# Machine-learning estimates for possibly hypothetical materials (not first-principles results)

| formula | space group | case | functional | remark | result |
|---|---|---|---|---|---|
| film of Ge3N4(10-10) [P31c] on WSe2(0001) [P63/mmc] | - | - | ML-r2SCAN+rVV10 with HSE06 band edges | - | valence offset (film less substrate) -0.48 eV |
| rhombohedral Zn2Ag3Ge6 | R-3m | - | ML-DFT-r2SCAN | - | plasma frequency 5.57 eV |
| LaLu0.75Al0.25O3–KTaO3 heterointerface on AgNbO3(001) | - | - | an ML model of a dielectric-dependent hybrid + spin-orbit coupling | this method failed a lab check | electron barrier from the first layer into the second -3.20 eV |
| monoclinic YSb3Se6 (0 0 1) | P21/m | - | ML-DFT-r2SCAN | - | surface energy 0.12 J/m² |
| Ni(001) on top of Li2CO3(001) | - | - | ML-r2SCAN+rVV10 with HSE06 band edges | - | electron barrier 3.75 eV |
| rhombohedral Ta2YN3 | R3m | - | ML-DFT-PBEsol | - | shear modulus 181 GPa |
| Fm-3m Al(100) on R-3m SnSb2Te4(0001) | - | - | ML-r2SCAN+rVV10 with HSE06 band edges | this method failed a lab check | electron barrier -0.14 eV |
| Zn3P2 | Ia-3 | P vacancy | ML-r2SCAN with HSE06 band edges | further charges may be stable | transition level above valence band (+1/0) 0.80 eV |